Estimates, from a fitted model

Each compound, then its ML-estimated enthalpy of formation [eV atom⁻¹]
Ni13Br4 | -0.19
Mg2Pd | -0.51
Cd2Cu | -0.01
AuPF6 | -2.14
NiCrS2 | -0.71
Zr2As3 | -1.08
Ca6Mg9P10 | -1.14
NdO2 | -3.24
Sr5Sb4 | -1.13
Eu5Ni3 | -0.19
Li2CeP2Se8 | -0.93
B3Mn | -0.31
NbAgCO [P21/m] | -0.95
Rb6Li2ZrPb3F24 | -2.84
Cs2MnO2 | -1.65
Pd2C | 0.10